Surrogate-model predictions

Compound  Symmetry  System  Method  Result
wurtzite GaN  -  F on N's site next to W on Ga's site  surrogate HSE06  binding energy of the complex formed via F_N(0) + W_Ga(+1) → F_N–W_Ga(+1) 1.05 eV
4H-SiC  -  Zn on C's site next to interstitial H  ML-predicted HSE06  energy gain upon Zn_C(0) + H_i(+1) → Zn_C–H_i(+1) 1.44 eV
α-Al2O3  -  Be_Al-C_O pair  ML-estimated HSE06  energy lowering upon pairing, Be_Al(-1) + C_O(+6) → Be_Al–C_O(+5) 4.5 eV
low quartz (SiO2)  -  Na substituting for Si next to a Na atom at an interstitial site  ML-predicted HSE06  binding energy (positive if they attract) (between neutral defects) 7.75 eV
B4 ZnO  -  zirconium substituting for zinc paired with an extra, interstitial hydrogen atom  estimated HSE06  binding energy (positive if they attract) (Zr_Zn(+2) + H_i(+1) + 2 e⁻ → Zr_Zn–H_i(+1)) -0.37 eV
monoclinic ZrO2  -  complex of the Na_Zr substitutional defect and interstitial K at nearest-neighbour separation  ML-HSE06  binding energy when E_F lies at the conduction band's bottom 1.12 eV
In0.5Ga0.5As, with In and Ga in alternate (001) planes (the real alloy is mostly random)  -  Ag_In-Sr_In complex  surrogate HSE06  neutral complex dissociation energy 0.18 eV
hafnon, HfSiO4  -  Cl_i interstitial beside As substituting for O  estimated HSE06  neutral-state association energy 2.23 eV
bixbyite In2O3  -  nearest-neighbor pair of S substituting for O and As on the O site  estimated HSE06  binding energy for E_F pinned at the host's own trapped hole's level -4.14 eV
polar orthorhombic HfO2  -  nearest-neighbour pair of interstitial Mn and the K-on-Hf substitution  estimated HSE06  binding energy of the complex formed via K_Hf(-1) + Mn_i(+3) → K_Hf–Mn_i(+2) 2.51 eV
cubic diamond (C)  -  complex of chlorine replacing a carbon atom and a fluorine atom at an interstitial site  ML-HSE06  binding energy associated with Cl_C(+3) + F_i(-1) → Cl_C–F_i(+2) 4.27 eV
hexagonal La2O3  -  C at an interstitial site immediately neighbouring Ti substituting for La  ML-predicted HSE06  complex binding energy, Ti_La(+1) + C_i(+2) → Ti_La–C_i(+3) 1.17 eV
cuprite (Cu2O)  -  Si_Cu-Na_i pair  ML-predicted HSE06  E_B (neutral) 0.11 eV
rhombohedral perovskite LaAlO3  -  Al_La substitution next to a boron atom occupying an aluminum site  ML-HSE06  Fermi-level-dependent binding energy at the conduction band's bottom 0.33 eV
bulk hexagonal BN  -  Cu_B-F_N pair  estimated HSE06  binding energy (positive if they attract) (Cu_B(-2) + F_N(0) → Cu_B–F_N(-2)) 2.78 eV
molybdenite (MoS2)  P63/mmc  nearest-neighbor pair of a vacant Mo site and N on the S site  surrogate HSE06  E_B (neutral) 0.45 eV